Estimates from a network trained on simulations for possibly hypothetical materials (not first-principles results)

Within ML-HSE06, Li on Mg's site in Mg2HgS3 (Fdd2) (remark: further charges may be stable) is found to have a (0/1+) defect level above the top of the valence band of 0.48 eV.
A vanadium dopant on a Tm site in TmSc$_{3}$O$_{6}$ (F$\bar{4}$3m) was studied in ML-r2SCAN with HSE06 band edges (remark: further charges may be stable; 4f levels left out), where its (0/1+) defect level above the top of the valence band equals 2.81 eV.
Within ML-DD-RSH-CAM, interstitial H in Hf2Pd2GaSb (I-42d) (remark: further charges may be stable) is found to have a (0/1+) defect level above the top of the valence band of 0.51 eV.
Eu$_{Na}$ in Na$_{3}$Tm$_{2}$InSe$_{6}$ (C2/m) was studied in ML-r2SCAN+rVV10 with HSE06 band edges (remark: further charges may be stable; 4f levels left out), where its (0/1+) defect level above the top of the valence band equals 2.03 eV.
Va$_{P}$ in NaZn$_{4}$P$_{3}$ (R$\bar{3}$m) was studied in ML-HSE06 (remark: further charges may be stable), where its (0/1+) defect level above the top of the valence band equals 0.82 eV.
N$_{i}$ in Sr$_{3}$AsN (C2/m) was studied in ML-HSE06 (remark: further charges may be stable), where its (0/1+) defect level above the top of the valence band equals 0.76 eV.
Within ML-r2SCAN+rVV10 with HSE06 band edges, a vanadium dopant on an Y site in YMgAlSe$_{4}$ (Imma) (remark: further charges may be stable) is found to have a (0/1+) defect level above the top of the valence band of 0.42 eV.
Rh$_{Tl}$ in Tl$_{2}$Mg$_{4}$Cd$_{2}$Te$_{7}$ (I$\bar{4}$m2) was studied in ML-r2SCAN+rVV10 with HSE06 band edges (remark: further charges may be stable), where its (0/1+) defect level above the top of the valence band equals 0.25 eV.
Va$_{As}$ in InSnO(AsO$_{4}$) (C2/c) was studied in ML-r2SCAN with HSE06 band edges (remark: further charges may be stable), where its (0/1+) defect level above the top of the valence band equals 1.05 eV.
Si on Ga's site in GaAlP2 (P-4m2) was studied in ML-r2SCAN with HSE06 band edges (remark: further charges may be stable), where its (0/1+) defect level above the top of the valence band equals 2.20 eV.
W on Ta's site in Na2Ta4O11 (R-3c) was studied in ML-DD-RSH-CAM (remark: further charges may be stable), where its (0/1+) defect level above the top of the valence band equals 4.32 eV.
O$_{i}$ in Sn$_{2}$(SO$_{4}$)$_{3}$ (R$\bar{3}$) was studied in ML-r2SCAN with HSE06 band edges (remark: further charges may be stable), where its (0/1+) defect level above the top of the valence band equals 1.25 eV.
Va$_{Sr}$ in Sr$_{2}$Hf$_{7}$O$_{16}$ (R$\bar{3}$) was studied in ML-r2SCAN with HSE06 band edges (remark: further charges may be stable), where its (0/1+) defect level above the top of the valence band equals 1.14 eV.
Interstitial O in Li3Tl2RhO6 (C2/m) was studied in ML-DD-RSH-CAM (remark: further charges may be stable), where its (0/1+) defect level above the top of the valence band equals 1.26 eV.
Within ML-HSE06, H$_{S}$ in Ag$_{2}$In$_{2}$SeS$_{3}$ (C2) (remark: further charges may be stable) is found to have a (0/1+) defect level above the top of the valence band of 1.26 eV.
Antisite Si on the Hf sublattice (Si_{Hf}) in SrHfSi3O9 (P-6c2) was studied in ML-r2SCAN with HSE06 band edges (remark: further charges may be stable), where its (0/1+) defect level above the top of the valence band equals 1.06 eV.
Ag$_{Ca}$ in calcia (CaO) (Fm$\bar{3}$m) was studied in ML-DD-RSH-CAM (remark: further charges may be stable), where its (0/1+) defect level above the top of the valence band equals 1.55 eV.
Within ML-HSE06, Va$_{Nb}$ in iron orthoniobate (FeNbO$_{4}$) (C2/m) (remark: further charges may be stable) is found to have a (0/1+) defect level above the top of the valence band of 1.07 eV.
Te$_{B}$ in Pb$_{2}$B$_{2}$S$_{5}$ (P4$_{1}$2$_{1}$2) was studied in ML-r2SCAN+rVV10 with HSE06 band edges (remark: further charges may be stable), where its (0/1+) defect level above the top of the valence band equals 1.38 eV.
Zn$_{Se}$ in MgZn$_{2}$Se$_{3}$ (Imm2) was studied in ML-r2SCAN+rVV10 with HSE06 band edges (remark: further charges may be stable), where its (0/1+) defect level above the top of the valence band equals 1.67 eV.
Within ML-DD-RSH-CAM, As on Se's site in SrAs2Se4 (Fddd) (remark: further charges may be stable) is found to have a (0/1+) defect level above the top of the valence band of 0.46 eV.
Within ML-HSE06, Co$_{Sc}$ in Sc$_{6}$WO$_{12}$ (R$\bar{3}$) (remark: further charges may be stable) is found to have a (0/1+) defect level above the top of the valence band of 0.78 eV.
Mg$_{Na}$ in NaDySe$_{2}$ (R$\bar{3}$m) was studied in ML-HSE06 (remark: further charges may be stable; 4f levels left out), where its (0/1+) defect level above the top of the valence band equals 2.63 eV.
Co$_{Ga}$ in BaGa$_{2}$Hf$_{2}$O$_{8}$ (P2$_{1}$/c) was studied in ML-HSE06 (remark: further charges may be stable), where its (0/1+) defect level above the top of the valence band equals 1.13 eV.
Cd$_{i}$ in CdAl$_{2}$GeP$_{4}$ (I$\bar{4}$2m) was studied in ML-r2SCAN with HSE06 band edges (remark: further charges may be stable), where its (0/1+) defect level above the top of the valence band equals 1.76 eV.
La$_{Ca}$ in Ca$_{2}$Bi$_{2}$Se$_{5}$ (P$\bar{3}$m1) was studied in ML-r2SCAN+rVV10 with HSE06 band edges (remark: further charges may be stable), where its (0/1+) defect level above the top of the valence band equals 1.42 eV.
C on N's site in BeSiN2 (Pna21) was studied in ML-r2SCAN with HSE06 band edges (remark: further charges may be stable), where its (0/1+) defect level above the top of the valence band equals 0.69 eV.
Within ML-DD-RSH-CAM, Cl$_{S}$ in Rb$_{2}$PuS$_{3}$ (C2/m) (remark: further charges may be stable) is found to have a (0/1+) defect level above the top of the valence band of 1.57 eV.
Within ML-r2SCAN+rVV10 with HSE06 band edges, Ge on As's site in K3Ag3As2 (R-3m) (remark: further charges may be stable) is found to have a (0/1+) defect level above the top of the valence band of 0.13 eV.
Within ML-DD-RSH-CAM, Va$_{Te}$ in LiThBiTe (P$\bar{3}$m1) (remark: further charges may be stable) is found to have a (0/1+) defect level above the top of the valence band of 0.96 eV.
Within ML-DD-RSH-CAM, F$_{S}$ in RbPt$_{2}$S$_{3}$ (R$\bar{3}$m) (remark: further charges may be stable) is found to have a (0/1+) defect level above the top of the valence band of 1.14 eV.
F on S's site in SrZn2S3 (Immm) was studied in ML-r2SCAN with HSE06 band edges (remark: further charges may be stable), where its (0/1+) defect level above the top of the valence band equals 2.36 eV.